Predictions of a model fitted to DFT for known or invented materials (not calculations):

Cu2Si2O5 in P21 by ML-r²SCAN -> estimated band gap 1.8 eV
In7Sn7Sb24S34 in Imm2, No. 44 by ML-HSE06 -> estimated band gap 0.0 eV
KMn2(PO4)3 in R-3c by ML-r²SCAN+U -> mean electron effective mass 2.2 m_e
BaCa17LaIn4Ag2 in P4/mmm by ML-r²SCAN -> mean linear thermal expansion at 300 K 17 ppm/K
Ni3Si on c-BN(110) by ML-r²SCAN with HSE06 band edges (remark: this method failed a lab check) -> electron barrier 3.0 eV
CaGe4O9 in C2, No. 5, F replacing O (F_O), at the chemical potential limit most favorable to the defect by ML-r²SCAN with HSE06 band edges (remark: further charges may be stable) -> formation energy with Fermi level in mid gap -0.1 eV
La in P63/mmc, No. 194, isolated In impurity by ML-r²SCAN -> heat of solution from its element -1.2 eV
ThZr5Ca2B10 in Cm by ML-r²SCAN -> bulk modulus 121 GPa